Estimates, from a fitted model

O3 P1 Sm1 features an ML-estimated static dielectric constant of 14.

In the case of Ba1 Br1 O3 V1, the room-temperature ML-estimated static dielectric constant is 9.3.